A fitted model's guesses for real and hypothetical materials:

When the In2Sc5O3(01-15) surface (R-3m) is calculated with ML-DFT-PBEsol, the surface energy per unit area is 1.2 J/m².
When the Mg3Bi2Te(131) surface (C2/m) is calculated with ML-r²SCAN+rVV10, the workfunction is 4.3 eV.
When LaBaCuP2 (P3m1) (temperature: 300 K) is calculated with ML-DFT-r2SCAN, the isotopically pure lattice thermal conductivity is 2.8 W/(m·K).
When the cubic Li2Te(111)/cubic InSb(110) interface is calculated with ML-r²SCAN+rVV10 with HSE06 band edges, the valence band offset of Li2Te with respect to InSb is -0.8 eV.